| Compound | Symmetry | Case | Theory | Remark | Result |
|---|---|---|---|---|---|
| NbAl3 on AlGaSb2(110) | - | - | ML-r2SCAN with HSE06 band edges | this method failed a lab check | n-type SBH 0.36 eV |
| YSb3S6 | P21/m | neutral Sb vacancy, Sb-rich | ML-r2SCAN+rVV10 | - | energy of formation 1.99 eV |